# Neural-network predictions for materials that may not exist (not first-principles results)

ML-r2SCAN+rVV10 run on monoclinic C14H18O4 (P21) finished: electron effective mass = 6.0 m₀
ML-r²SCAN run on BaYPd2Zn4 (Amm2) finished: ω_p = 4.02 eV
ML-r²SCAN run on orthorhombic BaCdV2O7 (Pmm2), (110) surface, from the bulk band edges finished: IP = 7.33 eV
ML-r2SCAN+rVV10 run on orthorhombic ScTaO3S (Pmmm), (011) surface finished: surface energy = 0.91 J/m2